A fitted model's guesses (not first-principles results)

With ML-r2SCAN meta-GGA, we obtain for monoclinic ZrV2Ag [Cm] a size of the spin polarisation at Fermi level of 0.2 %.

With ML-r2SCAN meta-GGA, we obtain for cubic Ru2Al11 [Pm-3] a Debye temperature of 572 K.

With ML-HSE06 hybrid DFT, we obtain for triclinic Mg(HSO4)2 [P1] an estimated least direct gap of 8.05 eV.

Calculations on Pt2B(10-10) (P6_3/mmc) grown on SmRh(100) (Pm-3m) with ML-r2SCAN+rVV10 yield a shortest distance across of 2.28 Å.

With ML-r2SCAN meta-GGA, we obtain for trigonal CaAu2Si [P31c] a permittivity at 633 nm (ε1) of -1.3.

Calculations on a Sb substitutional on Te in tetragonal ordered Mg0.5Zn0.5Te [P-4m2] with ML-r2SCAN+rVV10, against HSE06's band edges yield a defect's deepest level, from the nearer band edge of 0.90 eV.

Calculations on monoclinic Li6La3TbTe3Se6 [P2_1/c] with ML-r2SCAN shifted to the HSE06 gap yield a direct absorption at 589 nm of 0.1 per μm.

Calculations on VCuBi [Pmma] with ML-r2SCAN+rVV10 yield a lowest plasma frequency of 1.18 eV.

Calculations on orthorhombic ZrMnCo2O7 [Fdd2] with ML-r2SCAN+U yield a distance to the next valence band of its spin of 0.010 eV.

Calculations on orthorhombic CaY7Mg2 [Immm] with ML-r2SCAN meta-GGA yield an elastic constant (C11) of 63 GPa.

Calculations on monoclinic Ca4Pt3O10 [P2_1/c] with ML-r2SCAN meta-GGA yield a cohesive energy of 5.12 eV/atom.

Calculations on tetragonal Ba2Sc2Ge2O [I4/mmm] with ML-r2SCAN+rVV10 yield a permittivity at 633 nm (ε1) of 7.6.

With ML-r2SCAN meta-GGA, we obtain for hexagonal TbRh3Be2 [P6/mmm] an interband ε2 (0.75 eV) of 57.

With ML-r2SCAN shifted to the HSE06 gap, we obtain for tetragonal Ba2CuWO6 [I4/mmm] an onset of direct absorption at 1 per μm of 3.69 eV.

Calculations on orthorhombic RhIr2Sn3 [Amm2] with ML-r2SCAN meta-GGA yield a reflectance (550 nm) of 49.0 %.

With ML-r2SCAN + spin-orbit coupling, we obtain for monoclinic C6H16GaClO [P2_1] a r2SCAN gap with the coupling of 5.44 eV.